Formula & Space group & Case & Method & Remark & Result \\
\hline
TaBe15InMoO20 & P2_1 & - & ML-r2SCAN+rVV10 & - & shear modulus 119 GPa \\
SrHoF5 & C2/c & - & ML-r2SCAN & - & electron effective mass 0.73 m₀ \\
61.1HfO2·22.9Ta2O5·16Al2O3 glass & - & - & ML-r2SCAN with HSE06's shift & a learned potential made the glass; this method failed a lab check & estimated E_Tauc 4.95 eV \\
Cs4Zn3MoF16 & P4/mmm & - & ML-r2SCAN+U and HSE06 & - & high-frequency dielectric constant 2.37 \\
K2Mg2TeO6 & C2/m & at 300 K & ML-r2SCAN & - & lattice contribution to thermal conductivity in the isotopically pure limit 6.9 W/mK \\
Li2PdO2 & Immm & chlorine dopant on an oxygen site & ML-r2SCAN with HSE06 band edges & further charges may be stable & (0/+1) CTL above the VBM 2.08 eV \\
β-Ga0.5Al1.5O3/β-Ga1.25Al0.75O3 heterostructure grown on β-AlGaO3(−201) & - & - & an ML model of a dielectric-dependent hybrid with spin–orbit coupling & this method failed a lab check & conduction band offset Ec(β-Al0.75Ga1.25O3) − Ec(β-Al1.5Ga0.5O3) -0.67 eV \\
calcium stannate/Sr0.5Ba0.5TiO3 heterostructure grown on BaSn0.5Ge0.5O3(001) & - & - & an ML model of a dielectric-dependent hybrid with spin–orbit coupling & this method failed a lab check & valence band offset Ev(CaSnO3) − Ev(Ba0.5Sr0.5TiO3) -1.05 eV \\
PbV4O12 & C2/c & - & ML-TASK & - & estimated band gap Eg 2.47 eV \\
Hf2TiC2 & R-3m & - & an ML model of the bands' velocities (r2SCAN, with PBEsol's spin-orbit correction) & - & ħω_p (r²SCAN) 3.40 eV \\
PbTi0.5Sn0.5O3/strontium stannate heterostructure grown on Sr0.5Pb0.5ZrO3(001) & - & - & an ML model of a dielectric-dependent hybrid with spin–orbit coupling & this method failed a lab check & conduction band offset Ec(SrSnO3) − Ec(PbSn0.5Ti0.5O3) -0.35 eV \\
GaTi2Te4 (001) & C2/m & - & ML-r2SCAN+rVV10 & - & surface energy per unit area 0.22 J/m² \\
Ca2Cu7(AsO4)6 & P-1 & - & ML-r2SCAN & - & electron effective mass 12.7 m₀ \\
amorphous Ni68Al32 oxynitride with 28% N & - & - & ML-r2SCAN+rVV10 & a learned potential made the glass & per-atom formation energy -1.60 eV atom⁻¹ \\
amorphous Ni32Zr30Ti11P27 & - & - & ML-r2SCAN & a learned potential made the glass & volumetric mass density 6.50 g/cm3 \\
LiBiMo2O8 & C2/c & - & ML-r2SCAN & - & shear modulus 39.2 GPa \\